# A fitted model's guesses for materials that may not exist

Within ML-r2SCAN+rVV10, Ca5I2F8 (R3m) is found to have a hole mass of 1.35 m_e. The (0001) surface of KCdZn2(BO3)2Br (P-31c) (from the bulk band edges) was studied in ML-HSE06, where its ionization potential equals 6.84 eV. Within ML-HSE06 + SOC, AlAs/Al0.5Ga0.5As on In0.125Al0.875Sb(001) (remark: this method failed a lab check) is found to have a hole barrier from the first layer into the second of -0.25 eV. Within ML-HSE06, N on O's site in SrWO4 (I41/a) (remark: further charges may be stable) is found to have a transition level above valence band (0/-1) of 2.55 eV.